Estimates for ideal, clean interfaces

1T'-MoTe2(001)/PdCoO2(01-15)
functional: ML-estimated r2SCAN+rVV10
work of separation: 1.25 J/m²

zirconium(0001)–potassium bromide (001) interface
functional: ML-estimated r2SCAN+rVV10
remark: this method failed a lab check: a work of adhesion's change between two substrates
work of separation: 0.65 J/m²

Im-3m Cr(111) on Pnma TiSi(001)
functional: ML-estimated r2SCAN+rVV10
work of separation: 3.19 J/m²

PtSn2(111)/silicon ditelluride (0001)
functional: ML-estimated r2SCAN+rVV10
work of separation: 0.64 J/m²

Y2BiO2(101)/indium monosulfide (010)
functional: ML-estimated r2SCAN+rVV10
remark: this method failed a lab check: work of separation
work of separation: 1.51 J/m²

titanium hydride (101)/YCu5(10-10)
functional: ML-estimated r2SCAN+rVV10
work of separation: 1.93 J/m²

lutetium(0001)/lithium antimonide (111)
functional: ML-estimated r2SCAN+rVV10
remark: this method failed a lab check: work of separation
work of separation: 1.22 J/m²

cesium auride (110)/lanthanum yttrium oxide (001)
functional: ML-estimated r2SCAN+rVV10
work of separation: 0.86 J/m²

δ-NbN(100)/beryllium sulfide (100)
functional: ML-estimated r2SCAN+rVV10
remark: this method failed a lab check: work of separation
work of separation: 1.54 J/m²

terbium nitride (100)/tin dioxide (100)
functional: ML-estimated r2SCAN+rVV10
work of separation: 1.39 J/m²

beryllium telluride (110)/potassium magnesium fluoride (110)
functional: ML-estimated r2SCAN+rVV10
work of separation: 1.08 J/m²

AlInP2(100) [zincblende (110)]/calcium metaniobate (100)
functional: ML-estimated r2SCAN+rVV10
work of separation: 0.61 J/m²

β-W(111)/indium monoselenide (0001) [P-6m2]
functional: ML-estimated r2SCAN+rVV10
remark: this method failed a lab check: work of separation
work of separation: 2.25 J/m²

Cu6Sn5(001)/Bi4Se3(0001)
functional: ML-estimated r2SCAN+rVV10
work of separation: 0.74 J/m²

cadmium germanium arsenide (101)/Ba2ZnN2(110)
functional: ML-estimated r2SCAN+rVV10
work of separation: 0.81 J/m²

hexagonal niobium nitride (10-10)/sodium fluoride (100)
functional: ML-estimated r2SCAN+rVV10
remark: this method failed a lab check: work of separation
work of separation: 0.3 J/m²

palladium silicide (10-10)/copper indium oxide (11-20)
functional: ML-estimated r2SCAN+rVV10
remark: this method failed a lab check: work of separation
work of separation: 1.61 J/m²

PtSn2(110)/Zr3AlN(010)
functional: ML-estimated r2SCAN+rVV10
work of separation: 3.45 J/m²

zinc aluminum selenide (100)/cubic zinc sulfide (110)
functional: ML-estimated r2SCAN+rVV10
work of separation: 0.19 J/m²

silver(100)/InGaO3(11-20)
functional: ML-estimated r2SCAN+rVV10
remark: this method failed a lab check: work of separation
work of separation: 1.26 J/m²

P63/mmc NbSe2(0001) on R-3m KNdS2(0001)
functional: ML-estimated r2SCAN+rVV10
remark: this method failed a lab check: work of separation
work of separation: 0.36 J/m²

palladium monotelluride (10-10)/potassium hexachlorostannate (110)
functional: ML-estimated r2SCAN+rVV10
remark: this method failed a lab check: work of separation
work of separation: 0.17 J/m²

Ru5Si3(010)/thulium(10-11)
functional: ML-estimated r2SCAN+rVV10
work of separation: 4.15 J/m²

δ-NbN(100)/holmium(0001)
functional: ML-estimated r2SCAN+rVV10
work of separation: 2.88 J/m²